AuPtMn₆S₁₃ in Pmc2₁ by ML-DFT (r2SCAN) → absorption cross section per unit volume of a small sphere in water from 400 to 700 nm 13.8 μm²/μm³
AlB in R3m by ML-DFT (r2SCAN) → absorption cross section per unit volume of a small sphere in water from 400 to 700 nm 7.01 μm²/μm³
UNSe in I4/mmm by ML-DFT (r2SCAN) → absorption cross section per unit volume of a small sphere in water from 400 to 700 nm 10.9 μm²/μm³
In₃Yb₅ in I4/mcm by ML-DFT (r2SCAN) → absorption cross section per unit volume of a small sphere in water from 400 to 700 nm 27.5 μm²/μm³
AlAu₂RhBa₈ in Cmmm by ML-DFT (r2SCAN) → absorption cross section per unit volume of a small sphere in water from 400 to 700 nm 42.4 μm²/μm³
RhCoV in P6₃/mmc by ML-DFT (r2SCAN) → absorption cross section per unit volume of a small sphere in water from 400 to 700 nm 6.96 μm²/μm³
Ir₂Mg₂Y in I4/mmm by ML-DFT (r2SCAN) → absorption cross section per unit volume of a small sphere in water from 400 to 700 nm 13.9 μm²/μm³
InSr₂La₂ in R-3m by ML-DFT (r2SCAN) → absorption cross section per unit volume of a small sphere in water from 400 to 700 nm 27.4 μm²/μm³